Rough figures, taken from calculations and perturbed at random.

In the approximate r2SCAN meta-GGA description of N_i migration in bulk 2H-molybdenum(IV) sulfide (#194, q = -1), the migration energy barrier Em parallel to the (0 0 1) plane is about 2.40 eV.
We consider the Mg–vacancy pair moving on the Sn sublattice in rutile stannic oxide (#136, q = -6) (remark: r2SCAN's barrier changed by -0.51 eV from the smaller supercell to the larger, so it may not be converged in the cell's size; The guest and the vacancy have formal charges of one sign, so they may repel, and be kept together only by the definition; In r2SCAN a form with the empty site further from the guest, or the host further rearranged, lies up to 1.0 eV below the lowest compact form; In r2SCAN, at the lowest form, a mostly filled level lies 0.35 eV above the host's conduction edge, so with that method's gap the defect may not hold this charge there), for which the approximate r2SCAN meta-GGA barrier to long-range migration in three dimensions is about 1.7 eV.
For Mo migration by the interstitial mechanism in BAs (F-43m, zinc-blende, charge +1, unpaired electrons: 1) (remark: If the spin changes on the way, to 3 unpaired electrons, the barrier in r2SCAN could be as low as 3.10 eV; If the spin changes on the way, to 3 unpaired electrons, the barrier in HSE06 could be as low as 3.05 eV), the approximate r2SCAN meta-GGA barrier to long-range migration in three dimensions is 3.16 eV.
Based on approximate HSE06 hybrid DFT, the migration barrier height along [0 0 1] for B_i migration in monoclinic zirconium oxide (#14, q = +3) is estimated at about 0.3 eV.
The approximate HSE06 hybrid DFT functional places the barrier to long-range migration in three dimensions for Co_i migration in bixbyite indium sesquioxide (#206, q = +2, unpaired electrons: 3) at about 0.70 eV.
